{"formula": "Fm-3m TiN(100) on P-3m1 BaMg2Sb2(0001)", "xc": "ML-r²SCAN+rVV10", "remark": "this method failed a lab check", "ideal work of separation (W_sep) [J/m2]": 0.84}
{"formula": "Zn3P2(001)/NiSi3P4(100), fit 2", "xc": "ML-r²SCAN+rVV10", "remark": "this method failed a lab check", "ideal work of separation (W_sep) [J/m2]": 1.08}
{"formula": "P63/m Si3N4(0001) on Fm-3m HfO2(110), fit 2", "xc": "ML-r²SCAN+rVV10", "remark": "this method failed a lab check", "ideal work of separation (W_sep) [J/m2]": 3.23}
{"formula": "TiN(100)/LaBr3(10-10)", "xc": "ML-r²SCAN+rVV10", "remark": "this method failed a lab check", "ideal work of separation (W_sep) [J/m2]": 0.34}